crystal; space group; theory; hydrostatic pressure coefficient of the energy gap [meV/GPa]
FrZnNiF6; Imma; ML-r2SCAN+U; -6
triclinic CoSeO4F; P-1; ML-r2SCAN+U; 17
cubic Ta2Ca2O7; Fd-3m; ML-DFT (r2SCAN); 2
monoclinic ReCs2Cl6; P2_1/c; ML-r2SCAN+rVV10; -72
monoclinic Ga3AlLi3KO8; P2_1/c; ML-DFT (r2SCAN); 44
CdTi4(PO4)6; R-3; ML-DFT (r2SCAN); 39
CaAgSF; P4/nmm; ML-DFT (r2SCAN); 37
monoclinic SrS2; C2/c; ML-r2SCAN+rVV10; -6
monoclinic HgRb2Br4; P2_1/c; ML-r2SCAN+rVV10; -81
monoclinic W2CoCl10; Cc; ML-r2SCAN+U+rVV10; -53
trigonal BiGeScO6; P-31c; ML-DFT (r2SCAN); 41
triclinic Sn6H12O14P2Zn; P-1; ML-r2SCAN+rVV10; -168
monoclinic InTeCl; C2/m; ML-r2SCAN+rVV10; -88
cubic Tl4BaZnO8; F-43m; ML-r2SCAN+U; 18
Lu3NbO7; Cmcm; ML-DFT (r2SCAN); -12
tetragonal BeMg3Se4; I-42m; ML-DFT (r2SCAN); 70
triclinic Ag9Rb6K3Sb2P4; P1; ML-r2SCAN+rVV10; -11
orthorhombic Sc2BaSe4; Pnma; ML-r2SCAN+rVV10; -37
KGeF5; C2/c; ML-DFT (r2SCAN); 77
orthorhombic TiY3O7; Amm2; ML-DFT (r2SCAN); 4
cubic Ge18Si5; I-43m; ML-DFT (r2SCAN); 17
orthorhombic CdBaSe2; Pnma; ML-r2SCAN+rVV10; 1
tetragonal Ga2CdSiP4; I-4; ML-DFT (r2SCAN); -9